Estimates for ideal, clean interfaces

| Formula | Method | Remark | W_sep [J/m²] |
|---|---|---|---|
| cubic Al (111) deposited on monoclinic BaTi2O5 (001) | surrogate r2SCAN+rVV10 | this method failed a lab check: work of separation | 0.28 |
| SiO2 (110) (rutile type)–Pb (111) interface | surrogate r2SCAN+rVV10 | this method failed a lab check: a work of adhesion's change between two substrates | 0.5 |
| P4132 Ta3Al2C(100) on I4/mmm MoSi2(001) | surrogate r2SCAN+rVV10 | - | 4.15 |
| R-3m LiPb(10-11) on Cmc21 K2Se3(010) | surrogate r2SCAN+rVV10 | this method failed a lab check: work of separation | 1.47 |
| orthorhombic BaMgF4 (010) deposited on orthorhombic Sr2Ta2O7 (010) | surrogate r2SCAN+rVV10 | - | 1.1 |
| scheelite-type PbWO4 (001)–Ag (001) interface | surrogate r2SCAN+rVV10 | this method failed a lab check: a work of adhesion's change between two substrates | 0.63 |
| monoclinic Pd7Se2 (100) deposited on cubic Cu3Au (110) | surrogate r2SCAN+rVV10 | - | 2.74 |
| cubic PdSb2 (111) deposited on rhombohedral Ti2O3 (0001) | surrogate r2SCAN+rVV10 | - | 1.73 |
| trigonal Er2O2Se (01-11) deposited on orthorhombic Ag2SiO3 (011) | surrogate r2SCAN+rVV10 | - | 1.1 |
| R-3m Bi(01-12) on I41/amd ZrSiO4(110) | surrogate r2SCAN+rVV10 | this method failed a lab check: work of separation | 0.3 |
| hexagonal LaGa2 (0001) deposited on GaSe (0001) (P-6m2) | surrogate r2SCAN+rVV10 | this method failed a lab check: work of separation | 1.41 |
| orthorhombic Ba2ZnSb2 (010) deposited on rhombohedral SrCN2 (11-20) | surrogate r2SCAN+rVV10 | - | 0.66 |
| cubic PbSe (110) deposited on monoclinic SrBi2O4 (100) | surrogate r2SCAN+rVV10 | - | 0.39 |
| orthorhombic Co2Si (100) deposited on cubic Nb3Al2C (100) | surrogate r2SCAN+rVV10 | - | 5.44 |
| tetragonal Cu2ZnGeTe4 (100) deposited on cubic CdSe (100) | surrogate r2SCAN+rVV10 | - | 1.55 |
| rhombohedral Ge4As2Te7 (0001) deposited on SnSe (100) (Pnma) | surrogate r2SCAN+rVV10 | - | 0.33 |